# Machine-learning estimates for possibly hypothetical materials (not simulated directly)

- stack of two Sr2Tl2Se5 monolayers: ML-r2SCAN+rVV10 (remark: this method failed a lab check) W_sep 0.31 J/m2
- stack of two MnPS4 monolayers: ML-r2SCAN+rVV10 (remark: this method failed a lab check) W_sep 0.26 J/m2
- stack of two PdI2O6 monolayers: ML-r2SCAN+rVV10 (remark: this method failed a lab check) W_sep 0.80 J/m2
- bilayer HfS2Br2: ML-r2SCAN+rVV10 (remark: this method failed a lab check) W_sep 0.22 J/m2
- stack of two AuTaSe4 monolayers: ML-r2SCAN+rVV10 (remark: this method failed a lab check) W_sep 0.32 J/m2
- stack of two Ti2SbTe2 monolayers: ML-r2SCAN+rVV10 (remark: this method failed a lab check) W_sep 0.38 J/m2
- bilayer UCTe: ML-r2SCAN+rVV10 (remark: this method failed a lab check) W_sep 0.35 J/m2
- bilayer CoS: ML-r2SCAN+rVV10 (remark: this method failed a lab check) W_sep 0.41 J/m2
- stack of two ZrCl2 monolayers: ML-r2SCAN+rVV10 (remark: this method failed a lab check) W_sep 0.25 J/m2
- bilayer Ge5P2Te4: ML-r2SCAN+rVV10 (remark: this method failed a lab check) W_sep 0.34 J/m2
- stack of two La2AsI2 monolayers: ML-r2SCAN+rVV10 (remark: this method failed a lab check) W_sep 0.21 J/m2
- bilayer CaCl2(H2O)2: ML-r2SCAN+rVV10 (remark: this method failed a lab check) W_sep 0.41 J/m2
- stack of two CoPS3 monolayers: ML-r2SCAN+rVV10 (remark: this method failed a lab check) W_sep 0.29 J/m2
- bilayer Ti2GaAsTe2: ML-r2SCAN+rVV10 (remark: this method failed a lab check) W_sep 0.37 J/m2
- stack of two GeAsSe monolayers: ML-r2SCAN+rVV10 (remark: this method failed a lab check) W_sep 0.27 J/m2
- stack of two AlGeSe monolayers: ML-r2SCAN+rVV10 (remark: this method failed a lab check) W_sep 0.24 J/m2